| compound | symmetry | functional | result |
|---|---|---|---|
| Al2Re3Hf | #123 | ML-r2SCAN | formation enthalpy with spin-orbit coupling -0.31 eV per atom |
| Ir2LaCa3 | #12 | ML-r2SCAN | solar absorptance α_s (opaque) 48.2 % |
| Ag6IrO8S | #141 | ML-r2SCAN | theoretical density 7.48 g/cm3 |
| Rh2Mo | #62 | ML-r2SCAN | Im(ε) at 633 nm 47.6 |
| SnTiO4 | P2/c | ML-r2SCAN | polaronic binding energy of a hole 266 meV |
| GaSnNiBa | #160 | ML-r2SCAN | second-order elastic constant C44 26.1 GPa |
| Sn2AgPtBa2 | #26 | ML-r2SCAN | daylight transmission at 10 nm thickness 36.7 % |
| Au3Zn10Al5Sr18 | #65 | ML-r2SCAN | plasmonic FOM (−Re ε/Im ε) at 633 nm 0.46 |
| SnCrTeO6 | #102 | ML-r²SCAN+U and HSE06 | second-order elastic constant C66 210.4 GPa |
| AlPdAgF6 | #102 | ML-r2SCAN | m_h* (ab plane) 13.6 mₑ |
| HfBa2O2S2 | #2 | ML-r2SCAN | ε_ionic 11.4 |
| GaV2Ge3 | #25 | ML-r2SCAN | Fermi velocity v_F (rms) 3.19 ×10⁵ m/s |
| Sr2Au3In | Fmmm | ML-r2SCAN | width of the photon-energy range with hyperbolic dispersion 0.000 eV |
| PdZnTeO6 | #163 | ML-r2SCAN | phonon free energy F_ph(50 K) 73.7 meV/atom |
| Bi5ZnSr8 | #82 | ML-r²SCAN+rVV10 | electronic density of states at the Fermi level N(E_F) 0.183 per eV per atom |
| Mn6NbBSb2Pt6 | #5 | ML-r2SCAN | Fermi velocity v_F (rms) 3.01 ×10⁵ m/s |